Approximate values from a learned model.

At the ML-r2SCAN level, Ag2CrS4Y (P2/m) shows a formation energy per atom of -1.06 eV per atom.
According to ML-r2SCAN, Ag3IrO8Pd3 (C2/m) has a formation energy per atom of -0.46 eV per atom.